Task: estimate the ML-r²SCAN result for BaTcO3 in Pm-3m.
Answer: estimated Eg^dir 1.5 eV